Values estimated by a neural network for real and hypothetical materials:

| formula | space group | theory | interband ε2 (5 eV) |
|---|---|---|---|
| CaAuPN | #129 | ML-r2SCAN | 6.36 |
| Ti2TaGe | P4/mmm | ML-r2SCAN | 11.0 |
| SrPtAs2 | #10 | ML-r2SCAN | 7.98 |
| Cu3Zn8Ga | #160 | ML-r2SCAN | 3.99 |
| AcIr2Si2 | #14 | ML-r²SCAN+rVV10 | 9.2 |
| Sr2Pd2Cr | C2/m | ML-r2SCAN | 3.96 |
| BaMgAgGa | #160 | ML-r2SCAN | 3.90 |
| Mg4Ga3Ni2Ag3Pt3 | #166 | ML-r2SCAN | 5.62 |
| Sr2Rh4GeAs3 | #115 | ML-r2SCAN | 6.26 |
| Ba2Ir3PdAs4 | P-4m2 | ML-r2SCAN | 7.64 |
| Pd6Sb | #64 | ML-r2SCAN | 5.57 |
| Ta6Mn3Al5Co4 | #47 | ML-r2SCAN | 10.8 |
| Pt2Os3Pd5 | #5 | ML-r2SCAN | 5.99 |
| U2RuGa8 | #123 | ML-r2SCAN | 11.2 |
| Sc2HfTiOs4 | #139 | ML-r2SCAN | 16.8 |
| La6Sc6AgPd2Rh | #2 | ML-r2SCAN | 5.70 |